Estimates, from a fitted model

# ML-estimated band gap E_g [electronvolts]; ML-estimated high-frequency dielectric constant; ML-estimated ΔH_f [eV/atom]; ML-estimated volume per atom [Å³ per atom]
MnLu2Se4 | 2.14, 6.4, -1.67, 26.3
Mo0.07Sn0.93S2 | 1.86, 7.3, -0.51, 22.7
Rb3HSe1.2S0.8O8 | 5.55, 2.32, -1.64, 16.84
Cu6P0.76N0.24S5Br | 1.92, 6.8, -0.32, 17.48
Bi0.24Sb1.62As0.18S2.96 | 1.47, 12.0, -0.27, 24.4
Ga0.99Cu0.01P | 2.27, 9.2, -0.51, 20.3
SbP | 0.82, 23.7, -0.04, 23.9
Ag2SiS3 | 2.77, 5.8, -0.49, 21.0